Surrogate-model predictions

| compound | theory | work of separation [J/m^2] |
|---|---|---|
| film of cubic RuAl (100) on cubic Ti2C (111) | ML-r2SCAN+rVV10 | 6.03 |
| I4/mmm VNi3(001) on Fm-3m Rh(111) | ML-r2SCAN+rVV10 | 5.75 |